Estimated by a model fitted to DFT

## RuIn3(101) with a RhTe(10-10) overlayer
ML-predicted r2SCAN+rVV10 results
remark: this method failed a lab check: work of separation
ideal work of separation (W_sep): 1.92 J m-2

## R-3m RbSmSe2(10-11) on P-3m1 CaZn2As2(10-11)
ML-predicted r2SCAN+rVV10 results
ideal work of separation (W_sep): 0.51 J m-2

## Tm(10-10) with a β-W(100) overlayer
ML-predicted r2SCAN+rVV10 results
ideal work of separation (W_sep): 3.86 J m-2

## ZrSi(010) with an Y2C3(100) overlayer
ML-predicted r2SCAN+rVV10 results
ideal work of separation (W_sep): 1.84 J m-2

## CaGe2O5(10-1) with a NaScO2(0001) overlayer
ML-predicted r2SCAN+rVV10 results
ideal work of separation (W_sep): 0.71 J m-2

## ZrIr3(100) with a Ni2Ge(001) overlayer
ML-predicted r2SCAN+rVV10 results
ideal work of separation (W_sep): 4.47 J m-2

## I4/mcm Ba3SiO5(110) on Cmc21 K2Se3(010)
ML-predicted r2SCAN+rVV10 results
ideal work of separation (W_sep): 0.92 J m-2

## Rh(001) on Al-ended Ta2AlC(0001) (211 MAX structure)
ML-predicted r2SCAN+rVV10 results
remark: this method has passed no lab check, and failed one on pairs that react
separation work: 5.67 J m-2

## La2BiO2(103) with a Pa(110) overlayer
ML-predicted r2SCAN+rVV10 results
ideal work of separation (W_sep): 2.12 J m-2

## AgI(100) with a RbN3(001) overlayer
ML-predicted r2SCAN+rVV10 results
ideal work of separation (W_sep): 0.64 J m-2

## I4/mmm Sr2ZnN2(001) on Fd-3m MgIn2S4(100)
ML-predicted r2SCAN+rVV10 results
ideal work of separation (W_sep): 0.55 J m-2

## NbFeSb(100) with a HgIn(11-20) overlayer
ML-predicted r2SCAN+rVV10 results
remark: this method failed a lab check: work of separation
ideal work of separation (W_sep): 1.85 J m-2

## PdSi(111) (MnP structure)/NiAl(110) interface
ML-predicted r2SCAN+rVV10 results
remark: this method has passed no lab check, and failed one on pairs that react
separation work: 2.49 J m-2

## WC(10-10) with a TiSi2(021) (Cmcm) overlayer
ML-predicted r2SCAN+rVV10 results
ideal work of separation (W_sep): 3.23 J m-2

## AuZn(100) with a SrMg(100) overlayer
ML-predicted r2SCAN+rVV10 results
ideal work of separation (W_sep): 2.63 J m-2

## B2O3(01−11) (trigonal boria structure)/Ir(001) interface
ML-predicted r2SCAN+rVV10 results
remark: this method failed a lab check: a work of adhesion's change between two substrates
separation work: 0.48 J m-2

## K2SiF6(111) with an YScO3(110) overlayer
ML-predicted r2SCAN+rVV10 results
ideal work of separation (W_sep): 0.72 J m-2

## MoC(11-20) with an Al(111) overlayer
ML-predicted r2SCAN+rVV10 results
ideal work of separation (W_sep): 3.87 J m-2

## CaNb2O6(100) with a Cu3Au(110) overlayer
ML-predicted r2SCAN+rVV10 results
remark: this method failed a lab check: work of separation
ideal work of separation (W_sep): 0.47 J m-2

## YGe(010) with a NiSb(10-11) overlayer
ML-predicted r2SCAN+rVV10 results
ideal work of separation (W_sep): 2.58 J m-2

## MnPt(101) with a cubic NbN(100) overlayer
ML-predicted r2SCAN+rVV10 results
ideal work of separation (W_sep): 2.25 J m-2

## SrO-terminated SrTiO3(001) (cubic perovskite structure)/Sr(111) interface
ML-predicted r2SCAN+rVV10 results
remark: this method failed a lab check: a work of adhesion's change between two substrates
separation work: 0.74 J m-2

## Im-3m Ra(110) on Cmcm CaPtO3(110)
ML-predicted r2SCAN+rVV10 results
remark: this method failed a lab check: work of separation
ideal work of separation (W_sep): 3.74 J m-2

## PbS(110) with a Nb3Se4(10-10) overlayer
ML-predicted r2SCAN+rVV10 results
remark: this method failed a lab check: work of separation
ideal work of separation (W_sep): 0.95 J m-2

## P4/mcc NbTe4(100) on I4/mmm Bi2O2Te(101)
ML-predicted r2SCAN+rVV10 results
remark: this method failed a lab check: work of separation
ideal work of separation (W_sep): 0.38 J m-2

## LaCd(110) with an Ir2Si(010) overlayer
ML-predicted r2SCAN+rVV10 results
ideal work of separation (W_sep): 3.59 J m-2

## ErMg(111) with a SrMg(111) overlayer
ML-predicted r2SCAN+rVV10 results
ideal work of separation (W_sep): 1.73 J m-2

## NiSi2(111) with a BaNbO3(111) overlayer
ML-predicted r2SCAN+rVV10 results
ideal work of separation (W_sep): 2.7 J m-2

## AgCoO2(0001) with an Ag(111) overlayer
ML-predicted r2SCAN+rVV10 results
remark: this method failed a lab check: work of separation
ideal work of separation (W_sep): 2.12 J m-2

## P6/mmm YCo5(0001) on P-3m1 SrMg2Sb2(0001)
ML-predicted r2SCAN+rVV10 results
remark: this method failed a lab check: work of separation
ideal work of separation (W_sep): 2.52 J m-2

## HfSi(111) (FeB structure)/Al(001) interface
ML-predicted r2SCAN+rVV10 results
remark: this method has passed no lab check, and failed one on pairs that react
separation work: 2.44 J m-2

## R-3m Ti5Al2C3(0001) on P21212 Pd7Se4(010)
ML-predicted r2SCAN+rVV10 results
ideal work of separation (W_sep): 4.46 J m-2